Estimated by a model fitted to DFT

According to ML-r²SCAN+rVV10, PtTe₂(0001) on Cu(100) has a work of separation of 1.5 J/m².
At the ML-r²SCAN+rVV10 level, Ir₃Si(001) on TmIn₃(100) shows a work of separation of 3.8 J/m².
At the ML-r²SCAN+rVV10 level, NdPt₂(100) on Nb(100) shows a work of separation of 4.1 J/m².
At the ML-r²SCAN+rVV10 level, TiTe₂(0001) on HfH₂(112) shows a work of separation of 1.4 J/m².
At the ML-r²SCAN+rVV10 level, Ta(110) on NaLuS₂(101̄4) (remark: this method failed a lab check: work of separation) shows a work of separation of 1.4 J/m².
According to ML-r²SCAN+rVV10, Rh(001) deposited on Ti-terminated Ti₅Si₃(0001) (remark: this method has passed no lab check, and failed one on pairs that react) has a work of separation of 5.6 J/m².
According to ML-r²SCAN+rVV10, Ir(111) on NbGa₃(001) has a work of separation of 4.6 J/m².
According to ML-r²SCAN+rVV10, LuTaO₄(010) on BaI₂(101) has a work of separation of 0.4 J/m².
At the ML-r²SCAN+rVV10 level, Sn(110) on MnO(100) (remark: this method failed a lab check: work of separation) shows a work of separation of 0.7 J/m².
According to ML-r²SCAN+rVV10, Ni₃S₂(011̄2) on Cr₃C₂(001) has a work of separation of 3.8 J/m².
At the ML-r²SCAN+rVV10 level, Ag(110) on Sr₃BiN(110) (remark: this method failed a lab check: work of separation) shows a work of separation of 1.3 J/m².
At the ML-r²SCAN+rVV10 level, Si₂N₂O(100) on cubic HfO₂(110) shows a work of separation of 1.2 J/m².
According to ML-r²SCAN+rVV10, WN(0001) on LuS(100) has a work of separation of 4.4 J/m².
According to ML-r²SCAN+rVV10, AgI(110) on cubic GaN(100) has a work of separation of 1.1 J/m².
According to ML-r²SCAN+rVV10, R-3m PtCoO2(0001) on P63/mmc Ti3SiC2(0001) has a work of separation of 7.4 J/m².
According to ML-r²SCAN+rVV10, Ba₄Sb₂O(001) on Zn₃Mo₂O₉(001) has a work of separation of 1.3 J/m².
At the ML-r²SCAN+rVV10 level, Pnma ThS2(100) on Pm-3m SrZrO3(100) shows a work of separation of 0.5 J/m².
At the ML-r²SCAN+rVV10 level, Ta₂C(101̄0) on Cu(110) shows a work of separation of 3.9 J/m².
According to ML-r²SCAN+rVV10, rhombohedral MoS₂(0001) on CaMg₂As₂(101̄1) has a work of separation of 0.4 J/m².
At the ML-r²SCAN+rVV10 level, WTe₂(001) on SrAg₅(112̄1) shows a work of separation of 0.9 J/m².
According to ML-r²SCAN+rVV10, Cu(110) on BaF₂(110) (remark: this method failed a lab check: work of separation) has a work of separation of 0.5 J/m².
At the ML-r²SCAN+rVV10 level, Pm-3m KZnF3(100) on F-43m CuI(110) shows a work of separation of 0.3 J/m².
According to ML-r²SCAN+rVV10, CuAu(101) deposited on Pd₂Si(0001) (remark: this method has passed no lab check, and failed one on pairs that react) has a work of separation of 2.6 J/m².
At the ML-r²SCAN+rVV10 level, Pm-3m ScRh3(100) on P-6m2 TaN(10-11) shows a work of separation of 5.1 J/m².